Rough figures, taken from calculations and perturbed at random.

The hole Schottky barrier obtained with approximate r2SCAN+rVV10 with HSE06 band edges for the Zr5Al3C(10-10) [P63/mcm]/TiO2(100) [P42/mnm] contact (remark: this method failed a lab check: a barrier's change between two metals on one substrate) is 3.39 eV.
The entry for the TiAl3(112) [I4/mmm]/GaPO4(10-10) [P3121] contact (remark: this method failed a lab check: a barrier's change between two metals on one substrate) records the approximate r2SCAN+rVV10 with HSE06 band edges hole Schottky barrier as 6.45 eV.
Estimated hole Schottky barrier for Pd2Ge on ZnTe(001) (remark: this method failed a lab check: a barrier's change between two contacts on one III–V crystal; this method failed a lab check: a barrier's change between two nitrides or other such compounds on Si or Ge) (approximate r2SCAN with HSE06 band edges): about 0.38 eV.
With exchange and correlation described by approximate r2SCAN with HSE06 band edges, the hole Schottky barrier for Ti2N on AlGaSb2(110) (remark: this method failed its lab check) is about 0.4 eV.
We consider Ti3Cu4 on H-terminated diamond(111) (remark: this method failed its lab check), for which the approximate r2SCAN with HSE06 band edges hole Schottky barrier is about 0.95 eV.
The valence band offset (barrier for holes) that approximate r2SCAN with hybrid band edges assigns to the a-Al2Hf2O7–GaSb interface (remark: a learned potential made the glass; this method failed its lab check) is 3.23 eV.
The hole Schottky barrier that approximate r2SCAN with HSE06 band edges assigns to NiGe on BeTe(110) (remark: this method failed a lab check: a barrier's change between two contacts on one III–V crystal; this method failed a lab check: a barrier's change between two nitrides or other such compounds on Si or Ge) is 1.34 eV.
Applied to the CuAl(11-2) [C2/m]/CuInS2(101) [I-42d] contact (remark: this method failed a lab check: a barrier's change between two metals on one substrate), approximate r2SCAN+rVV10 with HSE06 band edges gives the hole Schottky barrier as 1.1 eV.
When LaRh2 on CdSe(0001) (remark: this method failed its lab check) is treated with approximate r2SCAN with HSE06 band edges, the hole Schottky barrier is about 2.1 eV.
Based on approximate r2SCAN with HSE06 band edges, the hole Schottky barrier for W on In2AsP(110) (remark: this method failed a lab check: a barrier's change between two contacts on one III–V crystal; this method failed a lab check: a barrier's change between two nitrides or other such compounds on Si or Ge) is estimated at 1.26 eV.
The approximate r2SCAN with HSE06 band edges functional places the hole Schottky barrier for NbB2 on BeTe(001) (remark: this method failed a lab check: a barrier's change between two contacts on one III–V crystal; this method failed a lab check: a barrier's change between two nitrides or other such compounds on Si or Ge) at 0.67 eV.
